Estimates, from a fitted model

Columns: ML-estimated band gap E_g [electron-volts]; ML-estimated Young's modulus [GPa]; ML-estimated shear modulus [GPa]; ML-estimated bulk modulus [GPa]; ML-estimated θ_D [K]
K2Hf0.75Ti0.25Te3O12: 3.0, 108, 42.7, 77, 360
RuS1.8424Se0.1176: 1.3, 301, 125, 185, 530
Cs2Na3Fe3Pd4F19: 2.3, 59, 23.4, 54, 290
Tb4O3N2: 2.4, 181, 71, 138, 370
SnSe0.02S0.98: 1.1, 49.6, 21.4, 35.0, 220
Ba2CdTe0.2W0.8O6 (P2_1/c): 3.4, 141, 55, 124, 340
PbBiO2Cl0.94Br0.06: 2.5, 57, 22.7, 52, 190
CHfN2: 2.9, 139, 54, 140, 350